Within ML-r2SCAN+rVV10, bilayer TiNbSe4 (remark: this method failed a lab check) is found to have a separation work of 0.356 J/m^2.